Machine-learned estimates follow: all values approximate what the named method would give, and none is a calculation or measurement. Some random noise has been added.

For the E_b (neutral pair from neutral constituents, energy released on pairing) of a complex of substitutional C on the Hf site and a vacant Hf site in HfO2 (hafnium oxide) (Pca2_1), ML-predicted DFT-HSE06 yields 0.83 eV.
Note on the V_C-F_i associate in carbon (C) (Fd-3m): binding energy (positive if they attract) (between neutral defects) with ML-predicted DFT-HSE06 is about 9.05 eV.
For a defect pair of interstitial iron and chromium at the germanium position in α-quartz GeO2, the binding energy (positive if they attract) (between neutral defects) expected from ML-predicted DFT-HSE06 is 3.52 eV.
For the E_b (neutral pair from neutral constituents, energy released on pairing) for the scandium vacancy paired with substitutional carbon on the oxygen site in C-type Sc2O3, the ML-predicted DFT-HSE06 value is about 4.8 eV.
Next is the complex formed by zirconium in an interstitial position and an antimony atom occupying an oxygen lattice site (Zr_i–Sb_O) in θ-Al2O3 (#12), where ML-predicted DFT-HSE06 puts the binding energy for neutral pair from neutral constituents (> 0 is attractive) at 4.0 eV.
Applied to beryllium on the Mo sublattice immediately neighbouring an extra sodium atom on the monolayer in 1L-MoS₂ (remark: all defects neutral), ML-predicted DFT-HSE06 gives the pairwise binding energy as 1.77 eV.
The short answer is that the ML-predicted DFT-HSE06 binding energy (positive if they attract) (between neutral defects) for a vacancy of N next to interstitial O in Si2N2O (Cmc21) is 7.3 eV.
Estimated pairing energy for neutral pair from neutral constituents (positive means attraction) for carbon in an interstitial position next to substitutional platinum on the zinc site (C_i–Pt_Zn) in B4 ZnO (ML-predicted DFT-HSE06): 3.8 eV.
Here the E_bind (neutral pair from neutral constituents, isolated defects minus complex) for Mn on Ca's site next to W on Ca's site in CaF2 (Fm-3m) is given by ML-predicted DFT-HSE06 as 1.2 eV.
In the ML-predicted DFT-HSE06 description of a pair made of a F dopant on an O site and interstitial Zr in monoclinic ZrO2 (No. 14), the binding energy (positive if they attract) (between neutral defects) is -0.5 eV.
With exchange and correlation described by ML-predicted DFT-HSE06, the complex binding energy (energy released on pairing) for neutral defects for a vacancy of O next to Be on La's site in rhombohedral LaAlO3 (R-3c) is 4.1 eV.
